# Learned estimates of DFT results for known or invented materials (not calculations)

Q: What does an ML model of a learned potential give for amorphous Ge–Si–Sb–Se–S (42 at.% Ge, 10 at.% Si, 7 at.% Sb, 28 at.% Se and 13 at.% S)?
A: The mass density ρ_m is 4.16 g/cm^3.

Q: What does ML-r2SCAN+rVV10 give for amorphous yttrium silicon oxide (Si/(Y+Si) = 0.48) (remark: a learned potential made the glass)?
A: The ΔE_form is -3.46 eV/atom.

Q: What does ML-DFT-r2SCAN give for Br1 Ga1 I2 O9 [P-3, No. 147] (at 300 kelvin)?
A: The lattice contribution to thermal conductivity in the isotopically pure limit is 2.31 W m-1 K-1.

Task: estimate the ML-r2SCAN+rVV10 result for trigonal boria-type B2O3(01−11) with a TiAl(101) overlayer (remark: this method failed a lab check).
Answer: interface separation energy 0.57 J/m^2